ML-r2SCAN meta-GGA gives YPt5Sb (space group R-3) a ρ$_{0λ}$ product of 40.9 ×10⁻¹⁶ Ω m².

ML-r2SCAN meta-GGA predicts that La$_3$Mn$_6$SiAgRh (space group R$\bar{3}$, #148) has a ρ$_{0λ}$ product of 42.8 ×10⁻¹⁶ Ω m².

ML-r2SCAN meta-GGA predicts that HfZr2B6 (space group P6/mmm) has a ρ$_{0λ}$ product of 22.9 ×10⁻¹⁶ Ω m².

ML-r2SCAN meta-GGA predicts that La$_8$RuCoIr$_2$ (space group P2/m, #10) has a ρ$_{0λ}$ product of 27.3 ×10⁻¹⁶ Ω m².